crystal & symmetry & system & functional & remark & result \\
\hline
Mn3Ca4 & C2/m & - & ML-r²SCAN, quasi-harmonic to first order & - & direction-averaged linear expansion coefficient αL(300 K) computed with the r2SCAN functional 18.1 ppm/K \\
AlY3Te6 & #36 & - & ML-r2SCAN meta-GGA & without LO-TO splitting & top zone-centre optical mode 309 cm⁻¹ \\
CdAg2SiS4 & #121 & (101)-oriented surface & ML-r2SCAN meta-GGA & - & surface formation energy 0.39 J m-2 \\
PdFeTi2Sb2 & #122 & - & ML-r2SCAN meta-GGA & - & static dielectric constant 34.2 \\
CaN2H6Br2 & #12 & - & ML-r2SCAN meta-GGA & - & predicted bandgap energy 5.00 eV \\
SrZr gate electrode on amorphous alumina & - & - & ML-r2SCAN meta-GGA & a learned potential made the glass; this method failed a lab check & effective workfunction Φ_eff 3.27 eV \\
Pt2HfB & #180 & (0001)-oriented surface & ML-r2SCAN meta-GGA & - & electron work function 4.75 eV \\
Ba2NiCuAs2 & P-6m2 & Cu and Ni on each other's sites, charge: 0 & ML-r2SCAN meta-GGA & - & site-exchange energy for two neighboring atoms -0.06 eV \\
LuNaK2As2 & #1 & - & ML-r²SCAN+rVV10 & - & mh 1.85 m₀ \\
W6NpLa6Br4O28 & #15 & - & ML-HSE06 hybrid DFT & - & electronic dielectric constant 4.19 \\
a-Ge-Te-Se (24 at.% Te and 24 at.% Se, balance Ge) & - & - & ML-r2SCAN meta-GGA & a learned potential made the glass & static relative permittivity 26.4 \\
Ga5CuNiLa & #44 & (010)-oriented surface & ML-r2SCAN meta-GGA & - & surface formation energy 1.06 J m-2 \\
a-Se-Te-W-Ge (31 at.% Te, 17 at.% W and 8 at.% Ge, balance Se) & - & - & ML-r²SCAN+rVV10 & a learned potential made the glass & elastic modulus 23.4 GPa \\
Bi8CrIr7I48 & R-3 & - & ML-r2SCAN meta-GGA & - & modulus of rigidity (G) 6.4 GPa \\
PbGe2Si & #63 & - & ML-r2SCAN meta-GGA & - & unscreened plasma frequency 3.32 eV \\
AlScTeO6 & #149 & (2-1-12)-oriented surface & ML-r2SCAN meta-GGA & - & valence band maximum below the vacuum level 7.14 eV \\
Y2Te3Ir & #194 & - & ML-r2SCAN meta-GGA & - & unscreened plasma frequency 2.50 eV \\
K3LaSc2S6 & C2/m & - & ML-HSE06 hybrid DFT & - & predicted bandgap energy 3.05 eV \\
PaInBa2S6 & #14 & - & ML-r²SCAN+rVV10 & without LO-TO splitting & top zone-centre optical mode 383 cm⁻¹ \\
I4/mmm In(110) on R-3m GaGeTe(0001) & - & - & ML-r²SCAN+rVV10 & this method failed a lab check & interface separation energy 0.34 J m-2 \\
FeSrS2 & #115 & - & ML-r²SCAN+rVV10 & - & mh 3.9 m₀ \\
BaWO4 & P21/c & F on O's site, in the growth that favours it most & ML-r²SCAN with HSE06 band edges & further charges may be stable & defect formation enthalpy with the Fermi energy at midgap -0.31 eV \\
digallium pentatelluride (Ga2Te5) & #9 & - & ML-r²SCAN+rVV10 & - & bulk modulus B0 21.0 GPa \\
Sc5Si3 on BP(001) & - & - & ML-r²SCAN with HSE06 band edges & this method failed a lab check & Schottky barrier to the conduction band 0.77 eV \\